Machine-learning estimates, not calculations

We ran surrogate HSE06 on a pair made of a lithium interstitial and a tungsten atom occupying a molybdenum lattice site (Li_i–W_Mo) in 2H-molybdenum disulfide and found that its pairing energy ((W_Mo-Li_i)⁺ formed from W_Mo⁰ + Li_i⁺, energy released on pairing) is -0.13 eV.
We ran ML-predicted HSE06 on a pair made of a germanium atom occupying a gallium lattice site and a calcium atom occupying a gallium lattice site (Ge_Ga–Ca_Ga) in GaN (gallium nitride) and found that its pairing energy ((Ca_Ga-Ge_Ga)⁰ formed from Ca_Ga⁻ + Ge_Ga⁺, energy released on pairing) is 0.56 eV.
When Mn on Ti's site next to Sn on Ti's site in rutile TiO2 [P42/mnm] is calculated with surrogate HSE06, the pairing energy (E_F = E_v + E_g/2, energy released on pairing) is -0.02 eV.
When a pair made of interstitial nitrogen and a hydrogen interstitial (N_i–H_i) in AlN (aluminum nitride) is calculated with estimated HSE06, the pairing energy (neutral defects, energy released on pairing) is 3.86 eV.
We ran surrogate HSE06 on a pair made of a nickel interstitial and interstitial lanthanum (Ni_i–La_i) in hexagonal lanthanum oxide [No. 164] and found that its pairing energy (E_F = E_v + E_g/2, energy released on pairing) is 0.07 eV.
When Y on Si's site next to interstitial C in Si2N2O [Cmc21] is calculated with ML-predicted HSE06, the pairing energy ((Y_Si-C_i)⁻ formed from Y_Si⁻ + C_i⁰, energy released on pairing) is 0.71 eV.
When a pair made of a chromium interstitial and a gallium atom occupying a magnesium lattice site (Cr_i–Ga_Mg) in MgO (magnesium oxide) is calculated with estimated HSE06, the pairing energy ((Ga_Mg-Cr_i)⁴⁺ formed from Ga_Mg⁺ + Cr_i³⁺, energy released on pairing) is -1.14 eV.
When a pair made of a nitrogen interstitial and a substitutional zinc atom (N_i–Zn_Si) in Si (silicon) is calculated with ML-HSE06, the pairing energy ((Zn_Si-N_i)⁻ formed from Zn_Si⁻ + N_i⁰, energy released on pairing) is 1.57 eV.
We ran ML-estimated HSE06 on a pair made of a bismuth atom occupying a silicon lattice site and a boron atom occupying a carbon lattice site (Bi_Si–B_C) in 4H-silicon carbide and found that its pairing energy ((B_C-Bi_Si)⁺ formed from B_C⁰ + Bi_Si⁺, energy released on pairing) is 0.76 eV.
When a pair made of an yttrium atom occupying a silicon lattice site and a lithium atom occupying a silicon lattice site (Y_Si–Li_Si) in low quartz (silica) is calculated with ML-predicted HSE06, the pairing energy ((Li_Si-Y_Si)⁴⁻ formed from Li_Si³⁻ + Y_Si⁻, energy released on pairing) is -1.75 eV.
When Na on Hf's site next to a vacancy of O in HfO2 [Pca21] is calculated with estimated HSE06, the pairing energy (neutral defects, energy released on pairing) is 6.8 eV.
We ran surrogate HSE06 on a pair made of a titanium atom occupying a zirconium lattice site and an antimony atom occupying a hafnium lattice site (Ti_Zr–Sb_Hf) in monoclinic HfZrO4 (HZO) [No. 7] (chemically ordered alloy) and found that its pairing energy (Fermi level at the host's own trapped hole's level, energy released on pairing) is -0.05 eV.